Learned estimates of DFT results.

We ran ML-r2SCAN on a (310) slab of tetragonal MnCo8 (I4/mmm) and found that its surface formation energy is 2.5 J/m².
We ran ML-r2SCAN with HSE06's shift on glassy Ge19Ta10.1Hf2.5O68.4 (remark: a learned potential made the glass; this method failed a lab check) and found that its estimated optical band gap (Tauc) is 5.0 eV.
When glassy GaAsSe (atomic ratio Ga:As:Se = 17:43:40) is calculated with ML-r2SCAN+rVV10 (remark: a learned potential made the glass), the ΔE_f is -0.2 eV atom⁻¹.
We ran ML-HSE06 on N on Te's site in Li8In8Te14SeS (Cm) (remark: further charges may be stable) and found that its (0/-) thermodynamic transition level above the valence band edge is 0.4 eV.
We ran an ML model of the study of a defect (r2SCAN, against HSE06's band edges) on Ge on Cu's site in Cu2ZnSiO2S2 (C2) (remark: further charges may be stable) and found that its defect formation energy for a midgap Fermi level, minimized over the allowed atomic chemical potentials is 2.9 eV.
When a (100) slab of orthorhombic Y2TiAsN5 (Cmc2_1) (from the bulk band edges) is calculated with ML-HSE06, the ionization potential is 4.4 eV.
When rhombohedral Mn3CrS8 (R-3m) is calculated with ML-r2SCAN+rVV10, the bulk modulus B is 41 GPa.
We ran ML-r2SCAN+rVV10 on tetragonal CuCdGe3As5 (I4/m) and found that its ΔE_f is 0.0 eV atom⁻¹.
We ran ML-r2SCAN with HSE06's shift on amorphous Hf92Al8 oxynitride with 89% N (remark: a learned potential made the glass; this method failed a lab check) and found that its estimated optical band gap (Tauc) is 2.8 eV.
We ran ML-r2SCAN on monoclinic Ti6C5F (C2/m) (remark: without LO-TO splitting) and found that its ω_max(Γ) is 719 cm⁻¹.
When Bi3Y on amorphous SiO2 is calculated with ML-r2SCAN (remark: a learned potential made the glass), the work of separation with slabs frozen at the interface geometry is 0.3 J/m².
When monoclinic ordered YInSe1.5S1.5 (Cm) is calculated with ML-r2SCAN+rVV10, the conduction-band effective mass is 0.4 m0.
When glassy GeSbSeS (atomic ratio Ge:Sb:Se:S = 25:40:21:14) is calculated with ML-r2SCAN+rVV10 (remark: a learned potential made the glass), the mass density ρ_m is 5.1 g/cm3.
We ran ML-r2SCAN on the In/c-BN(110) contact and found that its interfacial energy γ is 3.3 J/m².
When the (11-21) surface of Y16Sn3GeSb8Se4 (P-62m) is calculated with ML-r2SCAN, the surface formation energy is 0.9 J/m².
We ran ML-r2SCAN on monoclinic Rb2K2Sb2O5 (Cm) and found that its ΔE_f is -1.7 eV atom⁻¹.